Estimates, from a fitted model

# ML-estimated formation enthalpy [eV/atom]; ML-estimated mean atomic volume [Å³]
PuS2 -1.9 21
Ni2ThIn (Fm-3m, cubic) -0.47 18.5
NpCo3 -0.15 13.8
NpC3 -0.11 13.1
Rb3Ac2I3Br6Cl6 -1.7 36
NpCo2Al2 -0.44 15.9
Np2S5 -1.5 21
UCd4Au -0.18 22
PaCu5 -0.09 14.4
NpAu6 -0.23 18.8
CaUO4 -3.4 13.3
UIn2 -0.23 25
PaF5 (C2/c, monoclinic) -3.9 15.1
PuZnS3 -1.5 21
ThCo2 -0.25 16.5